Machine-learning estimates, not calculations

- ferroelectric orthorhombic HfO2, 1NN complex of Cd substituting for Hf with B on the Hf sublattice: surrogate HSE06 (remark: shallow levels aren't counted) transition level for +2/+1 relative to the VBM 0.32 eV